Values estimated by a neural network for real and hypothetical materials.

According to ML-r2SCAN+rVV10, monoclinic O$_{3}$RuS [P2$_{1}$/m] has an electron effective mass m* of 1.69 m_0.
At the ML-r2SCAN+U level, monoclinic Fe$_{3}$O$_{8}$Sc [P2$_{1}$] shows an electron effective mass m* of 4.5 m_0.
At the ML-r2SCAN+rVV10 level, Sr(PF6)2 [P-4m2] shows an electron effective mass m* of 0.70 m_0.
At the ML-r2SCAN+rVV10 level, monoclinic C$_{5}$H$_{7}$NO [P2$_{1}$/c] shows an electron effective mass m* of 4.0 m_0.
At the ML-r2SCAN+rVV10 level, monoclinic Ca$_{3}$P$_{2}$ [C2/m] shows an electron effective mass m* of 0.88 m_0.
At the ML-r2SCAN+rVV10 level, Tl6MgBr8 [Fm-3m] shows an electron effective mass m* of 0.41 m_0.
At the ML-r2SCAN+rVV10 level, CsK3La4Te8 [P3121] shows an electron effective mass m* of 0.64 m_0.
According to ML-r2SCAN meta-GGA, rhombohedral Ce$_{4}$S$_{12}$Si$_{3}$ [R3c] has an electron effective mass m* of 36 m_0.
At the ML-r2SCAN+rVV10 level, C13H14BClN4O4 [P-1] shows an electron effective mass m* of 7.7 m_0.
According to ML-r2SCAN+rVV10, triclinic As$_{14}$H$_{4}$Te$_{12}$ [P$\bar{1}$] has an electron effective mass m* of 0.53 m_0.
At the ML-r2SCAN+rVV10 level, orthorhombic Ge$_{2}$Se$_{6}$Si [Ibam] shows an electron effective mass m* of 0.63 m_0.
According to ML-r2SCAN+rVV10, monoclinic As$_{2}$Br$_{9}$Cl$_{18}$Cs$_{9}$P$_{4}$ [C2/c] has an electron effective mass m* of 1.82 m_0.
At the ML-r2SCAN meta-GGA level, trigonal F$_{18}$TcTl$_{6}$Zr$_{2}$ [P$\bar{3}$m1] shows an electron effective mass m* of 20.0 m_0.
According to ML-r2SCAN meta-GGA, Pb3ZrTi2O9 [Cm] has an electron effective mass m* of 1.44 m_0.
According to ML-r2SCAN+rVV10, triclinic C$_{13}$H$_{9}$ClN$_{4}$OS [P$\bar{1}$] has an electron effective mass m* of 6.8 m_0.
According to ML-r2SCAN+rVV10, RbThBeS2F3 [P21/m] has an electron effective mass m* of 2.48 m_0.
At the ML-r2SCAN+rVV10 level, W2MoS6 [P-6m2] shows an electron effective mass m* of 0.69 m_0.
At the ML-r2SCAN meta-GGA level, rhombohedral AtKO$_{6}$Sr$_{2}$ [R$\bar{3}$] shows an electron effective mass m* of 0.83 m_0.
At the ML-r2SCAN+rVV10 level, monoclinic GaHgKPS$_{8}$Y [P2$_{1}$/m] shows an electron effective mass m* of 1.02 m_0.
According to ML-r2SCAN meta-GGA, trigonal CaO$_{6}$PtTe [P$\bar{3}$1c] has an electron effective mass m* of 3.1 m_0.
At the ML-r2SCAN+rVV10 level, triclinic F$_{10}$H$_{14}$O$_{4}$P$_{28}$ [P$\bar{1}$] shows an electron effective mass m* of 3.0 m_0.
At the ML-r2SCAN meta-GGA level, Rb2Y2B2TeO10 [Pm] shows an electron effective mass m* of 0.73 m_0.
At the ML-r2SCAN meta-GGA level, monoclinic H$_{5}$O$_{16}$PRb$_{4}$Se$_{3}$ [P2$_{1}$] shows an electron effective mass m* of 0.68 m_0.
At the ML-r2SCAN+rVV10 level, monoclinic AgBaS$_{3}$Y [C2/m] shows an electron effective mass m* of 0.44 m_0.
At the ML-r2SCAN+rVV10 level, monoclinic C$_{15}$H$_{19}$ClO$_{4}$S [P2$_{1}$] shows an electron effective mass m* of 8.0 m_0.
At the ML-r2SCAN+rVV10 level, monoclinic AsNSr$_{3}$ [C2/m] shows an electron effective mass m* of 0.29 m_0.
At the ML-r2SCAN meta-GGA level, TlPd2F5 [Imma] shows an electron effective mass m* of 2.73 m_0.
At the ML-r2SCAN meta-GGA level, monoclinic AuCs$_{6}$H$_{5}$ [C2/m] shows an electron effective mass m* of 0.58 m_0.
At the ML-r2SCAN meta-GGA level, tetragonal Ag$_{2}$F$_{2}$SSr$_{2}$Te [P4mm] shows an electron effective mass m* of 0.32 m_0.
At the ML-HSE06 with spin-orbit coupling where it matters, over all directions level, monoclinic As$_{2}$SnSr$_{2}$ [P2$_{1}$/c] shows an electron effective mass m* of 0.47 m_0.
At the ML-r2SCAN+rVV10 level, triclinic F$_{4}$Ge$_{3}$I$_{2}$OSn [P$\bar{1}$] shows an electron effective mass m* of 0.75 m_0.
At the ML-r2SCAN+U level, monoclinic Mn$_{3}$O$_{16}$Te$_{2}$V$_{3}$ [Cm] shows an electron effective mass m* of 4.8 m_0.